Please note that all values here are machine-learned estimates of the indicated method's results, not actual calculations or measurements. Some random noise has been added.

The pair binding energy for the first-neighbour pair formed by Ta substituting for Si and F at an interstitial site in silicon (remark: all defects neutral), according to estimated HSE06, is 2.2 eV.
In this work, the binding energy (separated minus paired, all defects neutral) for the Cu_i defect with a single vanadium atom replacing Ge as its nearest neighbour in germanium at the estimated HSE06 level is 1.8 eV.
For the neutral-pair binding energy (positive when the pair is more stable than its separate neutral parts) for substitutional Ru on the Si site paired with interstitial W at nearest-neighbour distance in silicon, the estimated HSE06 value is about 1.6 eV.
If you need the neutral complex binding energy for Ge (Fd-3m) containing interstitial S and Cl at a site normally held by Ge as nearest neighbours, estimated HSE06 gives 2.1 eV.
If estimated HSE06 is used for Be at a site normally held by Ge next to Cu occupying one Si site in SiGe, ordered as zinc blende (the real alloy is random), the resulting pairing energy (isolated neutral defects minus neutral pair, positive if bound) is 0.3 eV.
In this work, the defect binding energy (pair and separate parts all uncharged, positive means bound) for O occupying one Ge site directly beside the N-on-Ge substitution in Ge (Fd-3m) at the estimated HSE06 level is 1.6 eV.
Result for the first-neighbour pair formed by an interstitial Pt atom and interstitial Ni in SiGe, ordered as zinc blende (the real alloy is random), estimated HSE06 level, binding energy (drop in energy from two distant neutral defects to one neutral pair): 0.37 eV.
In this work, the binding energy for an interstitial F atom and Se occupying one Si site on neighbouring sites in SiGe (remark: all defects neutral) at the estimated HSE06 level is about 1.5 eV.
We report the estimated HSE06 pairing energy (isolated neutral defects minus neutral pair, positive if bound) for Ni at a site normally held by Ge directly beside a single O atom replacing Ge in germanium as about 1.2 eV.
